Rough figures, taken from calculations and perturbed at random.

For the barrier height for holes going from Si₀.₇₅Ge₀.₂₅ to Si₀.₃₄₃₇₅Ge₀.₆₂₅Sn₀.₀₃₁₂₅ of the Si₀.₇₅Ge₀.₂₅/Si₀.₃₄₃₇₅Ge₀.₆₂₅Sn₀.₀₃₁₂₅ interface on a (001) Si₀.₇₅Ge₀.₂₅ substrate, approximate HSE06 + SOC yields -0.47 eV.
Our approximate r2SCAN estimate of the interfacial segregation energy relative to bulk GaN for In substituting for Al or Ga at the Al₀.₂₅Ga₀.₇₅N/GaN(0001) interface (2.85 × 10¹⁴ atoms per square centimeter) is about -0.1 eV.
If you need the (−2/0) thermodynamic transition level above the valence band edge for the (Nᵢ + F_O) complex in monoclinic hafnium oxide (P2₁/c) (remark: F_O–N_i(-2) can rearrange into a lower defect; F_O–N_i can rearrange into a lower defect), approximate HSE06 gives 3.35 eV.
Q: What is the approximate r2SCAN interfacial segregation energy relative to bulk InP for Sb substituting for As or P at the In₀.₅Al₀.₅As/InP(001) interface (0.72 × 10¹⁴ atoms per square centimeter)? A: about 0.0 eV.
Here the migration energy (E_m) for three-dimensional transport for Hᵢ diffusion in zincblende boron nitride (charge state -1) is given by approximate r2SCAN as 0.96 eV.
Turning to the Sb₂Te₂Se(0001)/GaGeTe(0001) heterojunction, the approximate r²SCAN+rVV10 with HSE06 band edges barrier height for electrons going from GaGeTe to Sb₂Te₂Se amounts to -0.70 eV.
For the Pb₃O₄(100)/AlInAs₂(100) [zincblende (110)] heterojunction, we find the approximate r²SCAN+rVV10 with HSE06 band edges barrier height for holes going from Pb₃O₄ to AlInAs₂ to be -0.55 eV.
The predicted barrier height for holes going from ZrSe₃ to LaOCl for 1L-LaOCl/1L-ZrSe₃ (remark: this method failed a lab check: barrier for holes), using approximate r²SCAN+rVV10 with HSE06 band edges, is about 2.58 eV.
Approximate HSE06 predicts the E_bind (n-type limit, E_F = E_c, positive = bound) for Be on Ga's site next to F on O's site in β-Ga2O3 (C2/m) to be about 0.82 eV.
Using approximate r2SCAN, we find that the Arrhenius activation energy for diffusion for diffusion of the Ag_Pt-V_Pt complex in platinum is about 1.54 eV.
Entry for Bi incorporated on Ge or Si sites at the boundary between the Si₀.₅Ge₀.₅ layer and the underlying Si(001) (1.69 × 10¹⁴ atoms per square centimeter) (remark: the alloy is an ordered stand-in): approximate HSE06 interfacial segregation energy (Si bulk reference) = about -0.04 eV.
Question: For O on As's site next to Si on As's site in zinc-blende GaAs (F-43m) (remark: the host may rearrange around O_As–Si_As(-2)), what is the metastable (−2/−1) thermodynamic transition level above the valence band edge in approximate r2SCAN? Answer: about 0.8 eV.
The approximate HSE06 data give the (0/+2) thermodynamic transition level below the conduction band edge for As on Si's site next to interstitial F in zinc-blende SiGe (F-43m, an ordered alloy) (remark: As_Si–F_i(+2) can rearrange into a lower defect) as about 1.11 eV.
